Rough figures, taken from calculations and perturbed at random

Formula & System & Method & Remark & E(+3/+2) - E$_{VBM}$ [eV] \\
\hline
alpha-aluminum oxide & Cl$_{O}$-F$_{O}$ & approximate HSE & a lower state of Cl_O–F_O(+3) may be missing & -0.01 \\